Estimated by a model fitted to DFT

formula & theory & remark & work of separation [J/m²] \\
\hline
TaTe4(100)/K2PtCl6(100) & ML-predicted r2SCAN+rVV10 & this method failed a lab check: work of separation & 0.19 \\
Ta2C(10-10)/NbO(100) & ML-predicted r2SCAN+rVV10 & - & 5.2 \\
B6P(0001)/Al6Ge5(10-11) & ML-predicted r2SCAN+rVV10 & - & 2.83 \\
Ta(100)/Nb3S4(10-10) & ML-predicted r2SCAN+rVV10 & - & 3.04 \\
Co2FeAl(110)/Y2BiO2(001) & ML-predicted r2SCAN+rVV10 & - & 2.91 \\
Na3P(0001)/MgO(100) & ML-predicted r2SCAN+rVV10 & - & 0.39 \\
SnO2(110)/BaZnOS(110) & ML-predicted r2SCAN+rVV10 & - & 2.1 \\
YGe3(001)/CaAl4O7(110) & ML-predicted r2SCAN+rVV10 & this method failed a lab check: work of separation & 1.7 \\
CaGeN2(100)/KErTe2(10-11) & ML-predicted r2SCAN+rVV10 & - & 0.85 \\
Pm-3m YZn(100) on P-421m BaS3(001) & ML-predicted r2SCAN+rVV10 & this method failed a lab check: work of separation & 3.88 \\
Ga(010) coating on GaPO4(01−12) (berlinite type) & ML-predicted r2SCAN+rVV10 & this method failed a lab check: a work of adhesion's change between two substrates & 1.08 \\
AuZn(110)/Rh(110) & ML-predicted r2SCAN+rVV10 & - & 3.87 \\
LiGa(111)/TaNi3(001) & ML-predicted r2SCAN+rVV10 & - & 2.28 \\
hexagonal BN(0001)/P(010) & ML-predicted r2SCAN+rVV10 & - & 0.33 \\
FePt(100)/TaSi2(0001) & ML-predicted r2SCAN+rVV10 & - & 4.43 \\
MoP(0001)/BaCO3(001) & ML-predicted r2SCAN+rVV10 & this method failed a lab check: work of separation & 0.39 \\